Wherever a method is named below, the value is a machine-learned estimate of what it would give, not a calculation or measurement. Some random noise has been added.

The ML-estimated HSE06 number for the binding energy of the added interstitial of an extra Zr atom between lattice sites attached to a monovacancy with one Al substituted in its first shell in germanium (remark: all defects neutral) is 2.5 eV.
Evaluating the overall cluster binding energy (all species neutral, positive when more stable than the fully separated parts) for a complex of one vacancy and one Sb and one Ga on adjoining lattice sites in silicon with ML-estimated HSE06 gives about 2.92 eV.
For reference, the ML-estimated HSE06 pair binding energy (energy of the isolated neutral defects minus that of the neutral pair) for Si with an extra O atom between lattice sites sitting right next to Mg on the Si sublattice is 0.77 eV.
For the nearest-neighbour configuration of an interstitial Na atom and Zr on the Ge sublattice in germanium, ML-estimated HSE06 gives the neutral complex binding energy as about 0.43 eV.
For a defect pair in Ge (Fd-3m) with Ru at an interstitial site next to the C interstitial, we find the ML-estimated HSE06 pair binding strength (energy by which the neutral pair lies below its separate neutral constituents) to be 1.95 eV.
With exchange and correlation described by ML-estimated HSE06, the total binding energy for the Te3SV cluster in Ge (Fd-3m) (remark: all defects neutral) is 9.0 eV.
In this work, the pair binding energy (energy of the isolated neutral defects minus that of the neutral pair) for a complex of Au substituting for Ge and the Ge monovacancy at nearest-neighbour separation in SiGe (F-43m) at the ML-estimated HSE06 level is 1.34 eV.
Method: ML-estimated HSE06; property: pair binding energy (neutral charge states, negative if unbound); structure: substitutional Ta on the Si site paired with a single Cl atom replacing Si at nearest-neighbour distance in silicon; value: about 2.5 eV.
Method: ML-estimated HSE06; property: binding energy (neutral pair relative to its separate neutral parts, positive if bound); structure: a pair of adjacent defects in SiGe (F-43m) comprising Nb substituting for Si and As on the Ge sublattice; value: about 1.1 eV.
If ML-estimated HSE06 is used for the complex formed when Zn at an interstitial site joins the Al3V cluster in Si (remark: all defects neutral), the resulting incremental interstitial binding energy is about 2.49 eV.
For the pair binding strength (energy by which the neutral pair lies below its separate neutral constituents) of Pd on a host lattice site and a substitutional In atom in adjacent positions in the germanium lattice, ML-estimated HSE06 yields about 0.5 eV.
